Neural-network predictions for known or invented materials

When V2CrLa3 [P63/mmc] is calculated with ML-r²SCAN, the Young's modulus (Y) is 45.1 GPa.
When N3 Sc2 Zr2 [Cm] is calculated with ML-r²SCAN, the Young's modulus (Y) is 298 GPa.
When NiAg2 [Pa-3] is calculated with ML-LDA, the Young's modulus (Y) is 124 GPa.
When As2 Ba1 Cu2 [I4/mmm] is calculated with ML-r2SCAN+rVV10, the Young's modulus (Y) is 79 GPa.
When HfGe3Sb4Mo [P4mm] is calculated with ML-r2SCAN+rVV10, the Young's modulus (Y) is 169 GPa.
We ran ML-r2SCAN+rVV10 on Ga2 In1 P3 [I4̄m2] and found that its Young's modulus (Y) is 118 GPa.
When Ag15 Mg8 Pb1 Te32 [Cm] is calculated with ML-r2SCAN+rVV10, the Young's modulus (Y) is 30.5 GPa.
When Ga1 Ir4 Ti5 Y1 Zn2 [Cmmm] is calculated with ML-r²SCAN, the Young's modulus (Y) is 180 GPa.
When Au10 Cu4 V1 Y6 Zn1 [C2/m] is calculated with ML-r²SCAN, the Young's modulus (Y) is 89 GPa.
When F1 Mo4 O16 Y3 [P1̄] is calculated with ML-r²SCAN, the Young's modulus (Y) is 102 GPa.
When Ba2 In2 Se5 [C2/c] is calculated with ML-r2SCAN+rVV10, the Young's modulus (Y) is 39.3 GPa.
When Ta6SnSb [Pm-3] is calculated with ML-r2SCAN+rVV10, the Young's modulus (Y) is 194 GPa.
We ran ML-r2SCAN+rVV10 on Be1 Ga1 In1 Pr3 Sr2 [P6₃mc] and found that its Young's modulus (Y) is 53 GPa.
When Bi3 C4 Ta2 [P6₃/mmc] is calculated with ML-r2SCAN+rVV10, the Young's modulus (Y) is 86 GPa.
We ran ML-r²SCAN on YMn2SnNi [Cmcm] and found that its Young's modulus (Y) is 102 GPa.
When Al2 Ge1 O5 [P2/m] is calculated with ML-r²SCAN, the Young's modulus (Y) is 266 GPa.